# Surrogate-model predictions (not first-principles results)

With ML-HSE06 with spin–orbit coupling, we obtain for the interface of GaAs₁₋ₓSbₓ (x = 0.375) with InAs₁₋ₓPₓ (x = 0.75), coherently strained to (001)-oriented GaAs (remark: this method failed a lab check) an E_v(first layer) - E_v(second layer) of 0.6 eV.